Hi all, just a reminder that the ML-estimated electron work function of Zn1.62Sn0.38N2 (space group P6_3mc) is 4.63 eV.